Estimated by a model fitted to DFT

Crystal, Theory, Remark, Work of separation [J/m²]
tetragonal Ni2B(211)/cubic MgAu(111) interface, surrogate r2SCAN+rVV10, -, 2.6
orthorhombic Ni2Ge(001)/tetragonal Ba3SiO5(112) interface, surrogate r2SCAN+rVV10, this method failed a lab check: work of separation, 0.7
trigonal Ta2C(01-11)/hexagonal La10Si8O3(10-10) interface, surrogate r2SCAN+rVV10, -, 2.5
P4/mmm PdHg(110) on P63/mmc Pr(0001), surrogate r2SCAN+rVV10, -, 2.4
cubic TlBr(110)/cubic La2O3(110) interface, surrogate r2SCAN+rVV10, -, 0.8
hexagonal Co(10-10)/cubic NbC(100) interface, surrogate r2SCAN+rVV10, -, 2.9
Pnma SrCaGe(100) on R-3m SrCN2(11-20), surrogate r2SCAN+rVV10, -, 0.7
Rh(111) on V2C(110) (ζ-Fe2N structure), surrogate r2SCAN+rVV10, "this method has passed no lab check, and failed one on pairs that react", 5.3
fcc Ag(111)/hexagonal Si3N4(0001) interface, surrogate r2SCAN+rVV10, this method failed a lab check: work of separation, 1.5
tetragonal Sn(110)/fcc Ag(110) interface, surrogate r2SCAN+rVV10, -, 1.9
cubic ZrMo2(100)/cubic ScPd3(100) interface, surrogate r2SCAN+rVV10, -, 4.2
L21 Co2MnAl(110)/rhombohedral NaHF2(01-12) interface, surrogate r2SCAN+rVV10, this method failed a lab check: work of separation, 0.5